Estimates, from a fitted model

Columns: ML-estimated thermal conductivity [W/(m K)]; ML-estimated characteristic Debye temperature [kelvin]; ML-estimated mean atomic volume [Å³]; ML-estimated formation enthalpy [eV per atom]; ML-estimated bulk modulus [GPa]
CaPbS2 = 1.7, 260, 24.8, -1.49, 55
Zn0.88Cd0.12O = 12, 390, 12.47, -1.73, 134
Sc0.94Er0.06BO3 = 14, 680, 10.33, -3.37, 166
Fm-3m Cu0.3Sr0.7O = 3.3, 440, 14.59, -2.41, 113
BeSi2HgAs4 = 5.0, 330, 21.0, -0.15, 81
SnPbO2 = 3.0, 240, 18.60, -1.38, 31.0
In2Ru = 4.3, 310, 18.75, -0.15, 127
tetragonal Na9SbTe6 (No. 140) = 0.66, 170, 30.8, -0.87, 19.7